Approximate values from a learned model for possibly hypothetical materials.

amorphous Ti58K30Si12 oxide / ML-DFT-r2SCAN (remark: a learned potential made the glass) / static relative permittivity 14.7
melt-quenched amorphous Hf14.6Ta14Zr2.5O69 / ML-DFT-r2SCAN (remark: a learned potential made the glass) / static relative permittivity 19.1
amorphous Mo oxynitride with 50% N / ML-DFT-r2SCAN (remark: a learned potential made the glass) / static relative permittivity 22.5
melt-quenched amorphous ScH (atomic ratio Sc:H = 84:16, mass density 2.066 g cm⁻³) / ML-DFT-r2SCAN (remark: a learned potential made the glass) / static relative permittivity 14.7
melt-quenched amorphous GeSiSe (atomic ratio Ge:Si:Se = 9:35:56) / ML-DFT-r2SCAN (remark: a learned potential made the glass) / static relative permittivity 8.2
melt-quenched amorphous Si28.9Ge3.1Sr2O66 / ML-DFT-r2SCAN (remark: a learned potential made the glass) / static relative permittivity 4.63
melt-quenched amorphous Lu–Sc–O–N (40 at.% Lu, 5.5 at.% Sc, 27.3 at.% O and 27.3 at.% N) / ML-DFT-r2SCAN (remark: a learned potential made the glass) / static relative permittivity 18.8
melt-quenched amorphous Si–Ti–O–N (20.9 at.% Si, 16.5 at.% Ti, 38.2 at.% O and 24.4 at.% N) / ML-DFT-r2SCAN (remark: a learned potential made the glass) / static relative permittivity 13.2